ML-DFT-r2SCAN gives the V_{O}⁰ defect in SrPaMgRuO₆ (space group Pc) a change in total cell magnetization due to one vacancy of 0.009 μB. ML-DFT-r2SCAN predicts that the V_{Ag}⁰ defect in AgZn₂GaSe₄ (space group I4̄2m) has a change in total cell magnetization due to one vacancy of 0.000 μB. ML-r²SCAN+rVV10 gives the V_{O}⁰ defect in Bi₃InO₆ (space group Cm) a change in total cell magnetization due to one vacancy of 0.000 μB. ML-DFT-r2SCAN predicts that a neutral Ag vacancy in Sc4Pd3Ag (space group Im-3m) has a change in total cell magnetization due to one vacancy of -0.001 μB.